| compound | symmetry | case | theory | result |
|---|---|---|---|---|
| rhombohedral Ca2Si2SnGeC2 | R3, #146 | - | ML-r²SCAN | Debye temperature 416 K |
| tetragonal Sn2Fe2Ca(001) surface | I4/mmm, #139 | - | ML-r²SCAN | isotropic surface stress f (tensile positive) 0.4 N/m |
| orthorhombic Am2AsO4 | Fddd, #70 | - | ML-r²SCAN | root-mean-square Fermi velocity 1.0 ×10⁵ m/s |
| WIr4Zn3 | P4/mmm | - | ML-r²SCAN | reflectivity at 450 nm 55 % |
| orthorhombic CuZn2Y2Ge3 | Imma, #74 | - | ML-r²SCAN | reflectivity at 450 nm 52 % |
| monoclinic Ga2Au5Cu4 | C2/m, #12 | - | ML-r²SCAN | interband part of Im ε(ω) at a photon energy of 1.5 eV 15 |
| Mg4Se3S | Pmn21 | - | ML-r2SCAN+rVV10 | Pugh's ductility index (B/G) 3.0 |
| orthorhombic Au4Sr3Sb4 | Immm, #71 | - | ML-r2SCAN+rVV10 | Poisson's ratio ν 0.35 |
| tetragonal CuLi4Sr2Si3 | P-4m2, #115 | - | ML-r²SCAN | universal elastic anisotropy index 0.4 |
| monoclinic Mg2GeSe4(10-2) surface | P21/m, #11 | from the bulk band edges | ML-r2SCAN+rVV10 | E_vac − E_CBM 4.4 eV |
| tetragonal Ga4Rh3Ni | P4/mmm, #123 | - | ML-r²SCAN | bulk resistivity times mean free path along the axis where the product is largest 16 ×10⁻¹⁶ Ω m² |
| Y6Co5 | Immm | - | ML-r²SCAN | bulk modulus B 64 GPa |